compound	symmetry	theory	F_vib including zero-point energy at 600 K [meV/atom]
Li10S9Zn4	No. 137	ML-r2SCAN	-90
AlMgNiRh	No. 216	ML-r2SCAN	-105
GaRu3	No. 194	ML-r2SCAN	-147
ClCuMg2N2	No. 62	ML-r2SCAN	-61
aluminium monoxycarbide	No. 122	ML-r2SCAN	13
Ag4Au3GaInNb3	No. 223	ML-r2SCAN	-206
As6Be2Sr5	No. 55	ML-r²SCAN+rVV10	-162
Na2La12Se6S3O14	Amm2	ML-r2SCAN	-122
Y2MnTiO6	P321	ML-r²SCAN+U	-53
As4O15Sr5	No. 164	ML-r2SCAN	-64
Ca2OTl	No. 63	ML-r2SCAN	-157
Ba2ZnAl6O12	P-1	ML-r2SCAN	-27
AlF6LiRb2	No. 166	ML-r2SCAN	-93
MgNiO9Ti3Zn	No. 143	ML-r²SCAN+U	-26
SrCuAl3	I4mm	ML-r2SCAN	-132
MgO3Zn2	No. 8	ML-r2SCAN	-50
As4Ba5	No. 64	ML-r²SCAN+rVV10	-241
Ba2CGaS5	No. 62	ML-r²SCAN+rVV10	-135
Ba2Cu(HSeO3)2(SeO3)2	P-1	ML-r2SCAN	-46
yttrium tritelluride	No. 59	ML-r2SCAN	-231
Br3CaCl3Ir	No. 18	ML-r²SCAN+rVV10	-182
Fr2O24Pd2Rb2S3Te3	No. 11	ML-r2SCAN	-54
Au2OSe4Zr	No. 1	ML-r²SCAN+rVV10	-176
BiCrO8W2	No. 10	ML-r²SCAN+U	-50